Within ML-r2SCAN, ThNiAg (P-62m, hexagonal) is found to have an electron-phonon resistivity at 300 K of 38.2 μΩ cm.
Within ML-PBEsol, TiV2C3 (P-3m1, trigonal) is found to have an electron-phonon resistivity at 300 K of 38.6 μΩ cm.
Ba4ZrScCu3Pd7Rh (P3m1, trigonal) was studied in ML-r2SCAN, where its electron-phonon resistivity at 300 K equals 27.4 μΩ cm.
Ti4Co2In5 (P2/m, monoclinic) was studied in ML-PBEsol + spin-orbit coupling, where its electron-phonon resistivity at 300 K equals 62 μΩ cm.
Within ML-r2SCAN, YCr2 (P63/mmc, hexagonal) is found to have an electron-phonon resistivity at 300 K of 99 μΩ cm.
Within ML-PBEsol, Sr10La3Sb3O9 (P21/m, monoclinic) is found to have an electron-phonon resistivity at 300 K of 76 μΩ cm.
Within ML-PBEsol, Ca3Cu4Si2 (C2221, orthorhombic) is found to have an electron-phonon resistivity at 300 K of 40.5 μΩ cm.
Li2Pt5Si (Pbam, orthorhombic) was studied in ML-r2SCAN, where its electron-phonon resistivity at 300 K equals 22.7 μΩ cm.
Within ML-r2SCAN, Pd5Ni2Al3 (Cmcm) is found to have an electron-phonon resistivity at 300 K of 15.0 μΩ cm.
ThCu2Si2 (I4/mmm) was studied in ML-PBEsol + spin-orbit coupling, where its electron-phonon resistivity at 300 K equals 23.0 μΩ cm.
Ca2Ir (Fm-3m, cubic) was studied in ML-PBEsol + spin-orbit coupling, where its electron-phonon resistivity at 300 K equals 38.1 μΩ cm.
Ba4Tl3IrPt2 (P-4m2, tetragonal) was studied in ML-PBEsol, where its electron-phonon resistivity at 300 K equals 71 μΩ cm.